Rough figures, taken from calculations and perturbed at random

Crystal & Space group & System & Method & Remark & Result \\
\hline
hexagonal lanthanum oxide & - & La-site vacancy complexed with N incorporated on the O sublattice (V$_{La}$–N$_{O}$) & approximate HSE & the host may rearrange around N_O–v_La(0); the host may rearrange around N_O(+3); N_O(+3) may not be converged & binding energy E$_{b}$ for N$_{O}$[3+] + V$_{La}$[3−] ⇌ (N$_{O}$–V$_{La}$)[0] (positive = bound) 3.04 eV \\
monoclinic gallium oxide & - & Zr incorporated on the Ga sublattice complexed with S incorporated on the O sublattice (Zr$_{Ga}$–S$_{O}$) & approximate HSE & - & (3+/+) CTL above the VBM 1.39 eV \\
monoclinic hafnium oxide & P2$_{1}$/c, No. 14 & Hf-site vacancy complexed with Sn incorporated on the Hf sublattice (V$_{Hf}$–Sn$_{Hf}$) & approximate HSE & the host may rearrange around Sn_Hf–v_Hf(0); the host may rearrange around Sn_Hf–v_Hf(-1); Sn_Hf–v_Hf can rearrange into a lower defect & (0/−) CTL above the VBM 0.95 eV \\
HZO (HfZrO$_{4}$) & Pc, No. 7 & H interstitial complexed with C incorporated on the O sublattice (H$_{i}$–C$_{O}$), ordered alloy & approximate HSE & the host may rearrange around C_O–H_i(+7); C_O–H_i(+7) may not be converged; the host may rearrange around C_O(+6); C_O(+6) may not be converged & binding energy E$_{b}$ for C$_{O}$[6+] + H$_{i}$[+] ⇌ (C$_{O}$–H$_{i}$)[7+] (positive = bound) -0.47 eV \\
4H-SiC & P63mc & Be on Si's site next to Ga on Si's site & approximate HSE & - & binding energy E$_{b}$ for Be$_{Si}$[0] + Ga$_{Si}$[0] ⇌ (Be$_{Si}$–Ga$_{Si}$)[0] (positive = bound) 0.71 eV \\
alpha-quartz germanium dioxide & - & O-site vacancy complexed with P incorporated on the Ge sublattice (V$_{O}$–P$_{Ge}$) & approximate HSE & P_Ge–v_O(0) is lower with its parts further apart & (0/−) CTL above the VBM 5.3 eV \\
alpha-Al2O3 & R-3c & N on O's site next to a vacancy of Al & approximate HSE & N_O–v_Al(+2) can rearrange into a lower defect; N_O–v_Al(+1) can rearrange into a lower defect; N_O–v_Al can rearrange into a lower defect & (2+/+) CTL above the VBM 1.79 eV \\
wurtzite AlN & P63mc & Sc on Al's site next to Ti on Al's site & approximate HSE & - & binding energy E$_{b}$ for Sc$_{Al}$[0] + Ti$_{Al}$[+] ⇌ (Sc$_{Al}$–Ti$_{Al}$)[+] (positive = bound) 0.04 eV \\
zinc blende gallium arsenide & - & Ni diffusing interstitially, charge state 0 & approximate HSE & - & 3D migration barrier 0.61 eV \\
cubic aluminum arsenide & - & Te incorporated on the As sublattice complexed with O incorporated on the As sublattice (Te$_{As}$–O$_{As}$) & approximate HSE & the host may rearrange around O_As–Te_As(0) & binding energy E$_{b}$ for neutral defects (positive = bound) 1.93 eV \\
bulk 2H-tungsten diselenide & - & Fe diffusing interstitially, charge state +1, unpaired electrons: 3 & approximate HSE & - & (0 0 1) in-plane migration barrier 0.26 eV \\
C & Fd-3m & N on C's site next to O on C's site & approximate HSE & - & binding energy E$_{b}$ for neutral defects (positive = bound) 4.27 eV \\
bixbyite scandium oxide & - & vacancy-mediated N diffusion on the O sublattice, charge state -1 & approximate r²SCAN & - & 3D migration barrier 2.98 eV \\
anatase titanium dioxide & - & Si diffusing interstitially, charge state +4 & approximate r²SCAN & - & 3D migration barrier 1.4 eV \\
β-silicon nitride & - & Hf incorporated on the Si sublattice complexed with Ge incorporated on the Si sublattice (Hf$_{Si}$–Ge$_{Si}$) & approximate HSE & - & binding energy E$_{b}$ for Ge$_{Si}$[0] + Hf$_{Si}$[0] ⇌ (Ge$_{Si}$–Hf$_{Si}$)[0] (positive = bound) -0.24 eV \\
wurtzite gallium nitride & P6$_{3}$mc, No. 186 & Ga-site vacancy complexed with C incorporated on the N sublattice (V$_{Ga}$–C$_{N}$) & approximate HSE & C_N–v_Ga(0) can rearrange into a lower defect; C_N–v_Ga can rearrange into a lower defect & binding energy E$_{b}$ for C$_{N}$[0] + V$_{Ga}$[0] ⇌ (C$_{N}$–V$_{Ga}$)[0] (positive = bound) 2.83 eV \\